To the reader: each result here is what a machine-learned model estimates the named functional would give, not a calculation or measurement. Some random noise has been added.

For Tl(0001) in contact with ζ-Fe2N-type W2C(101) across an interface containing 4.7e14 atoms/cm² of B (remark: this method has passed no lab check, and failed one on pairs that react), the work of separation expected from surrogate r2SCAN+rVV10 is about 1.4 J/m2.
In the case of N on the Si sublattice at the interface between YRh2 and Si(001) (remark: an idealized interface), the segregation energy (dopant energy at the best interface site minus that inside the semiconductor) from surrogate r2SCAN is about -2.4 eV.
Based on surrogate HSE06, the neutral-pair binding energy for substitutional Sb on the S site as a nearest neighbour of the H-on-S substitution in zinc-blende ZnS is estimated at 1.5 eV.
Surrogate r2SCAN | Sn(100) bonded to VC(001) (rock salt structure) with Cr at a coverage of 1 ML in between (remark: not checked against measurements) | relaxed work of separation (impurity left on the energetically preferred surface) | 2.6 J/m2
Method: surrogate HSE06; property: neutral binding energy (referenced to the two isolated neutral defects, positive if pairing is favoured); structure: an extra N atom between lattice sites in the first coordination shell of Ti substituting for Mg in rock-salt MgO; value: 5.7 eV.
For the nearest-neighbour configuration of the C vacancy and In on the C sublattice in diamond, the complex binding energy (sum of the two neutral formation energies minus that of the neutral pair) at the surrogate HSE06 level of theory is 8.6 eV.
Result for Fe(110) deposited over 7.3 atoms of Cl per square nanometre on bixbyite-type Sc2O3(110) (remark: not checked against measurements), surrogate r2SCAN level, relaxed work of separation: 0.13 J/m².
Turning to Nb(110) deposited over H at 10.5 atoms per nm² on C49-type HfSi2(111) (remark: this method has passed no lab check, and failed one on pairs that react), the surrogate r2SCAN+rVV10 film-substrate work of separation (including relaxation, with the impurity remaining on the surface where it is more stable) amounts to 2.8 J/m².
We consider rhombohedral LaAlO3 with Bi at a site normally held by La sitting right next to one O atom in an interstitial position, for which the surrogate HSE06 neutral-state binding energy is 2.8 eV.
The association energy (energy released on pairing, with all species neutral) for SiGe, ordered as zinc blende (the real alloy is random) with N at an interstitial site sitting right next to substitutional Fe on the Si site, according to surrogate HSE06, is 1.81 eV.
The surrogate HSE06 number for the pair stabilization energy (energy saved by combining two neutral defects into a neutral complex) of Sb substituting for Zn and the Sb-on-O substitution on neighbouring sites in wurtzite ZnO is about 1.7 eV.
Here the pair dissociation energy (energy needed to split the neutral pair into isolated neutral defects) for an interstitial Ru atom next to the Ni-on-Si substitution in silicon is given by surrogate HSE06 as 2.0 eV.
We consider the Be-on-Ge substitution at an interface site in the Nb3Au2 (relaxed from COD 1510447)/Ge(001) stack (remark: an idealized interface), for which the surrogate r2SCAN segregation energy (final minus initial energy as the dopant leaves the semiconductor interior for the best interface site) is -1.3 eV.
